Estimates, from a fitted model

Each compound, then its ML-estimated static dielectric constant
Ba2La0.036Ta0.08Nb0.92InO6.05: 30.2
BiHf2KO6: 51
GaO3Sc: 14.6
B2Ni2O5: 7.4
SBr4 (sulfur tetrabromide): 5.6
Pm2Te3: 22.5
InO2Rb: 11.1
Sr5Ta3.36Nb0.64O15: 33.6
La2InN3: 34.4
B4Fe4GaO13Pr: 11.0
Br3CsPt: 6.3
Fe2GeO5: 14.5
NbO6TbTi: 28.3
Ba3Cl15H3Na2Nb2: 7.4
Al0.9In0.1Sb: 12.4
NaSiCl5: 4.43
GaO4PrSr: 20.6
Ba2LaNb3S11 (Immm): 30.5
Sr3.95Ba0.05Ta2O9: 15.0
Sr4LaCr3O10: 17.1
Y2Zr2O7 (yttrium zirconate): 33.4
Rb6Nb4S25: 8.5
CaICl: 6.5
CaLaOP: 22.5
LaNb2LiO7: 47.0
BaO8S2Zn: 8.7
O4SiSn: 8.8
Ca0.97Ba0.03Mn0.92Al0.16Si1.92S6: 10.3
BiCa3O3P (P63/mmc): 16.3
Eu0.6Pd0.4S: 14.4
F4H3K3O: 6.1
O8S3Zn2: 8.1